{"formula": "tetragonal K5V(CN)8", "sg": "I-4", "xc": "ML-r2SCAN meta-GGA", "CBM effective mass [m₀]": 7.3}
{"formula": "orthorhombic zinc oxysulfate", "sg": "Cmcm", "xc": "ML-r2SCAN meta-GGA", "isotropic average of the lattice thermal conductivity tensor at room temperature without isotopic disorder (phonon Boltzmann equation, r2SCAN meta-GGA) [W/(m·K)]": 1.50}
{"formula": "rhombohedral potassium metavanadate", "sg": "R3c", "xc": "ML-r2SCAN+rVV10", "estimated E_gap [eV]": 2.74}
{"formula": "triclinic Pd17OsMo3O36", "sg": "P1", "xc": "ML-r2SCANh", "E_f [eV per atom]": -0.83}
{"formula": "P63/mmc Ti2AlC (0001) grown on P4/nmm bismuth oxyiodide (001)", "xc": "ML-r2SCAN+rVV10", "remark": "this method failed a lab check", "work of separation (WoS) [J/m²]": 1.33}
{"formula": "orthorhombic Na12Hf4Ta4Mo3O33", "sg": "Fdd2", "xc": "ML-r2SCAN meta-GGA", "estimated E_gap [eV]": 2.78}
{"formula": "monoclinic BaMg(PO4)F", "sg": "P21/c", "xc": "ML-DD-RSH-CAM with spin-orbit coupling", "estimated E_gap [eV]": 9.83}
{"formula": "triplite (manganese(II) phosphate fluoride)", "xc": "ML-r2SCAN+U", "CBM effective mass [m₀]": 0.48}